# Values estimated by a neural network

Calculations on a (0001)-oriented surface of NaAcTe2 (R-3m, #166) with ML-DFT-r2SCAN yield an estimated gap at face of 1.97 eV.
Calculations on CaNb2Al4 (I4/mmm, #139) with ML-DFT-r2SCAN yield an interband ε2 (0.75 eV) of 37.3.
Calculations on SrIrAs2 (Cmcm, #63) with ML-DFT-r2SCAN yield a cohesive energy with spin-orbit coupling of 4.33 eV/atom.
With ML-r2SCAN shifted to the HSE06 gap, we obtain for KLiNiO2 (C2/c) a birefringence at long wavelengths of 0.215.